Properties predicted by machine learning for known or invented materials (not first-principles results):

crystal	space group	functional	CBM effective mass [m_e]
monoclinic Cu9HoO10Sr	P2_1/c	ML-r2SCAN+U	3.4
orthorhombic Cs2Hg3S4	Ibam	ML-r2SCAN+rVV10	0.33